Learned estimates of DFT results for materials that may not exist (not calculations).

| formula | symmetry | functional | result |
|---|---|---|---|
| orthorhombic Zn14Al6Mg5Si3O50 | Cmcm | ML-r²SCAN | optical dielectric constant calculated with r2SCAN 3.20 |
| orthorhombic Co3P4RhS12O4 | Imma | ML-r2SCAN+U and HSE06 | ion-clamped dielectric constant 5.28 |
| monoclinic UBa2Li2S5 | C2/m | ML-r²SCAN | ion-clamped dielectric constant 5.18 |
| trigonal Mg3O5H4 | P-3m1 | ML-r²SCAN | optical dielectric constant calculated with r2SCAN 2.56 |
| K3Np2O7 | P-1 | ML-HSE06 | ion-clamped dielectric constant 3.51 |
| monoclinic K2C6Se4Br2·2H2O | P2_1/c | ML-HSE06 | ion-clamped dielectric constant 3.41 |
| SrMn3(GaO3)4 | C2 | ML-HSE06 | ion-clamped dielectric constant 4.45 |
| Ba(OH)Cl | Pnma | ML-r2SCAN and HSE06 | ion-clamped dielectric constant 2.77 |